Q: What does ML-r2SCAN with HSE06 band edges give for the Ga_Si defect in benitoite-type BaSi4O9 (in the growth environment that most promotes this defect) (remark: further charges may be stable)?
A: The formation energy with Fermi level in mid gap is 0.05 eV.

Task: estimate the ML model of the study of a defect (r2SCAN+rVV10, against HSE06's band edges, with one trapped carrier's self-interaction removed) result for Cl on O's site in Zr3TiMg4O12 (R-3) (remark: further charges may be stable).
Answer: defect's formation energy in mid-gap, under the growth that favours it 0.63 eV